# Learned estimates of DFT results for known or invented materials (not calculations)

At the ML-HSE06 level, melt-quenched amorphous arsenic-selenium-sulfur (12 at.% As, 62 at.% Se and 26 at.% S) (remark: a learned potential made the glass) shows an estimated gap without tail states of 2.39 eV.